formula  symmetry  method  P-wave velocity VP [km s⁻¹]
trigonal OSe₂Sn₃  #164  ML-r²SCAN+rVV10  3.41
orthorhombic La₈N₁₄OSi₅  #19  ML-DFT (r2SCAN)  6.33
YFeV5  P4/mmm  ML-DFT (r2SCAN)  5.35
orthorhombic Au₃Ca₂P  #25  ML-DFT (r2SCAN)  3.48
tetragonal Cu₂GaGeLa  #129  ML-DFT (r2SCAN)  4.80
tetragonal Au₁₀PtSb₈Ta₂  #123  ML-DFT (r2SCAN)  3.33
Ba4Mn2Hf2O11  P42/mmc  ML-DFT (r2SCAN)  5.85
monoclinic F₃O₂Rh₂  #15  ML-DFT (r2SCAN)  5.87
monoclinic Au₁₆Ca₈Ge₄In₃Sb₉  #10  ML-DFT (r2SCAN)  3.36
rhombohedral Ge₉Ir₄La₄Si₃  #146  ML-DFT (r2SCAN)  4.64
rhombohedral Al₉CaIr₉Sc₁₃  #160  ML-DFT (r2SCAN)  5.08
Na3Cr2P3S12  P21/c  ML-DFT (r2SCAN)  4.03